Machine-learning estimates, not calculations

| Crystal | Symmetry | Case | Theory | Migration barrier [eV] |
|---|---|---|---|---|
| ZnSe | F-43m | Be migration by the vacancy mechanism, zinc-blende, on Zn's site, paired with a vacancy of Zn, charge -2 | surrogate r²SCAN | 1.5 |
| AlAs | F-43m | Br migration by the vacancy mechanism, zinc-blende, on As's site, paired with a vacancy of As, charge -1 | surrogate HSE | 2.86 |
| AlN | P63mc | C migration by the interstitial mechanism, wurtzite, charge 0 | ML-predicted r²SCAN | 1.72 |
| hcp titanium | P63/mmc | vacancy-mediated C diffusion on the Ti sublattice | ML-estimated r²SCAN | 1.56 |
| tetragonal zirconium oxide | P42/nmc | diffusion of interstitial Ge, q=+2 | surrogate r²SCAN | 1.78 |
| rutile germanium oxide | P42/mnm | diffusion of interstitial Cr, q=+2 | ML-predicted HSE | 1.2 |
| 3C-carborundum | F-43m | vacancy-mediated Sc diffusion on the C sublattice, q=-2 | ML-estimated HSE | 5.02 |
| zincblende gallium(III) antimonide | F-43m | diffusion of interstitial Ti, q=+1 | ML-predicted r²SCAN | 1.19 |
| fluorite-type calcium difluoride | Fm-3m | vacancy-mediated N diffusion on the F sublattice, q=+1 | surrogate r²SCAN | 1.28 |
| TiO2 | P42/mnm | Ta migration by the vacancy mechanism, rutile, on Ti's site, paired with a vacancy of Ti, charge -3 | ML-predicted r²SCAN | 2.45 |
| hexagonal lanthanum(III) oxide | P-3m1 | diffusion of interstitial Zr, q=+2 | surrogate r²SCAN | 1.77 |
| monoclinic hafnium dioxide | P21/c | diffusion of interstitial Si, q=0 | ML-predicted r²SCAN | 2.43 |
| Al2O3 | R-3c | As migration by the vacancy mechanism, corundum, on O's site, paired with a vacancy of O, charge +3 | ML-predicted r²SCAN | 2.62 |
| ordered zincblende In0.5Ga0.5As | P-4m2 | diffusion of interstitial Sn, q=+4 | ML-predicted r²SCAN | 1.43 |
| rhombohedral lanthanum aluminum oxide | R-3c | diffusion of interstitial N, q=-1 | ML-HSE | 1.54 |
| orthorhombic disilicon dinitride oxide | Cmc21 | diffusion of interstitial W, q=0 | surrogate r²SCAN | 1.01 |
| zincblende gallium monophosphide | F-43m | diffusion of interstitial Lu, q=+3 | ML-estimated r²SCAN | 1.53 |
| rocksalt titanium(IV) carbide | Fm-3m | vacancy-mediated Hf diffusion on the C sublattice | ML-predicted r²SCAN | 4.67 |
| β-trisilicon tetranitride | P63/m | vacancy-mediated Se diffusion on the N sublattice, q=+2 | ML-r²SCAN | 4.97 |
| CdTe | F-43m | Zr migration by the interstitial mechanism, zinc-blende, charge +4 | ML-predicted r²SCAN | 1.48 |
| tetragonal strontium titanium oxide | I4/mcm | diffusion of interstitial Ni, q=+4 | surrogate HSE | 2.35 |
| MgO | Fm-3m | Na migration by the interstitial mechanism, rock-salt, charge +1 | estimated r²SCAN | 1.06 |
| wurtzite beryllium monoxide | P63mc | diffusion of interstitial Fe, q=+3 | ML-r²SCAN | 1.77 |
| zincblende indium monophosphide | F-43m | diffusion of interstitial Ni, q=0 | estimated r²SCAN | 0.69 |